Output of a DFT surrogate for known or invented materials (not calculations)

## β-Al1.5In0.25Ga0.25O3/β-AlIn0.5Ga0.5O3 on β-AlGaO3(001)
an ML model of a dielectric-dependent hybrid + spin-orbit coupling results
remark: this method failed a lab check
band offset VBM(β-Al$_{1.5}$In$_{0.25}$Ga$_{0.25}$O$_{3}$) − VBM(β-AlIn$_{0.5}$Ga$_{0.5}$O$_{3}$): -0.39 eV

## Ag$_{2}$SbTe (P$\bar{6}$m2)
ML-r²SCAN+rVV10 results
compression modulus: 75 GPa

## thallium aluminum nitride (TlAl$_{2}$N$_{2}$) (R3m)
ML-r²SCAN results
electrical resistivity at 300 K: 18.5 uOhm cm

## La$_{0.5}$Bi$_{0.5}$AlO$_{3}$/NaSbO$_{3}$ heterojunction grown on NdGaO$_{3}$(001)
an ML model of a dielectric-dependent hybrid + spin-orbit coupling results
remark: this method failed a lab check
band offset VBM(La$_{0.5}$Bi$_{0.5}$AlO$_{3}$) − VBM(NaSbO$_{3}$): 1.05 eV

## amorphous Fe87P8Si5
ML-r²SCAN results
remark: a learned potential made the glass
density ρ: 7.28 g/cc

## Tl2Mn2SnTe4 (Fmm2), neutral Mn vacancy, Mn-rich
ML-r²SCAN results
defect formation energy: 1.22 eV

## amorphous C70H19B11 at 2.886 g/cm³
ML-r²SCAN+rVV10 results
remark: a learned potential made the glass
modulus of elasticity in tension: 582 GPa

## Th5Al3P (P63/mcm), (10-12) surface
ML-DFT-LDA results
work function: 3.55 eV

## InGaAs (37.5% In)/Al$_{0.4375}$Ga$_{0.5625}$As$_{0.4375}$Sb$_{0.5625}$ heterojunction grown on InP(110)
ML-HSE06 + spin-orbit coupling results
remark: this method failed a lab check
band offset CBM(Al$_{0.4375}$Ga$_{0.5625}$As$_{0.4375}$Sb$_{0.5625}$) − CBM(In$_{0.375}$Ga$_{0.625}$As): 0.93 eV

## titanium iridium bismuth arsenide (Ti$_{2}$Ir$_{2}$BiAs) (Pm), selenium replacing arsenic (Se$_{\mathrm{As}}$)
ML-HSE results
remark: further charges may be stable
donor level (0/1+) above E$_{v}$: 1.20 eV

## ML PdSe$_{2}$ in contact with TiTe$_{2}$
ML-r²SCAN+rVV10 results
ideal work of separation (unrelaxed): 0.27 J/m²

## La8NiBi4Pd3 (Cmc21), neutral Bi vacancy, Bi-rich
ML-r²SCAN+rVV10 results
defect formation energy: 3.57 eV

## Cr3Se2 (P-3m1)
ML-rev-vdW-DF2 results
predicted VBM–CBM gap: 0.00 eV

## strontium actinium indium germanide (Sr$_{24}$AcIn$_{7}$Ge$_{4}$) (P$\bar{4}$m2), (101) slab
ML-GGA-PBEsol results
γ$_{surf}$: 0.54 J/m²

## lithium zinc tin telluride (Li$_{2}$ZnSn$_{2}$Te$_{4}$) (P4/n)
ML-r²SCAN+rVV10 results
predicted VBM–CBM gap: 0.87 eV

## MgCd$_{2}$TeO$_{6}$ (P2$_{1}$/c)
ML-r²SCAN results
CBM effective mass: 0.29 m_e